Crystal & Symmetry & Case & Theory & IP [eV] \\
\hline
BeCN2 & Pc & (100) surface, from the bulk band edges & ML-HSE06 & 6.75 \\
monoclinic manganese(IV) sulfate (001) & #12 & from the bulk band edges & ML-HSE06 & 10.00 \\
cubic barium telluride (100) & #225 & from the bulk band edges & ML-r2SCAN+rVV10 & 4.60 \\
CsK3InBiSe5 & P3 & (10-11) surface, from the bulk band edges & ML-HSE06 & 4.82 \\